LaB2O4Cl (P-1)
functional: ML-r²SCAN+rVV10
shear modulus: 39.7 GPa

Te4GaAsSe2 (P-31m)
functional: ML-r²SCAN
Drude plasma frequency: 1.28 eV

YInAs2 (P3m1), (0001) surface
functional: ML-r²SCAN
ionization potential (IP): 5.03 eV

a-HfO2–Al2O3–Y2O3 (68.4 mol% HfO2, 27.6 mol% Al2O3, 3.9 mol% Y2O3)
functional: ML-r²SCAN+rVV10
remark: a learned potential made the glass
mass per unit volume: 7.07 g/cm^3

monolayer MoTe2 on Ag(111)
functional: ML-r²SCAN+rVV10
unrelaxed work of separation W_sep: 0.78 J m-2

Pa3Au4Pd2 (C2/m), (1 1 0) surface
functional: ML-r²SCAN+rVV10
WF: 3.96 eV

a-Ti0.8La0.2O1.63N0.18 deposited on 4H-SiC
functional: ML-r²SCAN with hybrid band edges
remark: a learned potential made the glass; this method failed a lab check
electron barrier height: -0.54 eV

a-Ga11As34Te28Se27 (at.%)
functional: ML-r²SCAN+D3
remark: a learned potential made the glass
estimated bandgap energy with band tails omitted: 1.24 eV

β-In0.25Ga1.75O3/β-AlGaO3 interface, pseudomorphic on β-Ga2O3(010)
functional: an ML model of a dielectric-dependent hybrid+SOC
remark: this method failed a lab check
ΔE_c (β-AlGaO3 relative to β-In0.25Ga1.75O3): 1.32 eV

a-Hf0.96Al0.04O0.93N0.7
functional: ML-r²SCAN
remark: a learned potential made the glass
static dielectric constant: 23.9

LaY15Zr4 (P4/mmm)
functional: ML-r²SCAN
estimated VBM–CBM gap: 0.00 eV

crystalline TiN on amorphous HfO2
functional: ML-r²SCAN
remark: a learned potential made the glass; this method failed a lab check
eWF: 3.67 eV